Machine-learning estimates for real and hypothetical materials.

| Formula | Symmetry | Theory | Interband ε2 (5 eV) |
|---|---|---|---|
| Hf2Zr3NbN6 | C2/m | ML-r2SCAN meta-GGA | 3.18 |
| TiTaCu | C2/m | ML-r2SCAN meta-GGA | 10.8 |
| Mg2Al2In | P4/mbm | ML-r2SCAN meta-GGA | 1.39 |
| BaNbGa2Ni12 | Pm-3m | ML-r2SCAN meta-GGA | 7.21 |
| NbLa4Ag5 | P4/mmm | ML-r2SCAN meta-GGA | 5.34 |
| ZrCrIr2 | P4/mmm | ML-r2SCAN meta-GGA | 13.3 |
| Ca2La4CoPt6Rh6 | C2/m | ML-r2SCAN meta-GGA | 7.97 |
| La7NbNi3Ir | Imm2 | ML-r2SCAN meta-GGA | 6.24 |
| Ag3Ti | P6_3/mmc | ML-r2SCAN meta-GGA | 6.72 |
| TiTaRu | C2/m | ML-r2SCAN meta-GGA | 14.9 |
| Hf6RuSb2 | P-62m | ML-r2SCAN meta-GGA | 10.8 |
| Pt2Ru3Sn | Cmmm | ML-r2SCAN meta-GGA | 7.18 |
| CaRhZn3 | P4/nmm | ML-r2SCAN meta-GGA | 4.38 |
| Li8La4Sc2In11Co | Pmmn | ML-r2SCAN meta-GGA | 6.28 |
| Hg3Be | Cmcm | ML-r2SCAN meta-GGA | 2.53 |
| Sr5AuSi2 | I4mm | ML-r2SCAN meta-GGA | 4.62 |
| BaPdIrSi2 | I-4m2 | ML-r2SCAN meta-GGA | 5.85 |
| Ca5In8AgRuSe5 | Pm | ML-r2SCAN meta-GGA | 6.17 |
| La3Ag4In4 | Immm | ML-r2SCAN meta-GGA | 7.02 |
| AuGeS | Pca2_1 | ML-r2SCAN meta-GGA | 7.61 |
| AuMnIrGa | P6_3/mmc | ML-r2SCAN meta-GGA | 8.01 |
| ZnCuAs | I4mm | ML-r2SCAN meta-GGA | 8.9 |
| Sr5Al3Zn10Cr2 | R3m | ML-r2SCAN meta-GGA | 4.40 |
| PdSbS | Pca2_1 | ML-r2SCAN meta-GGA | 6.66 |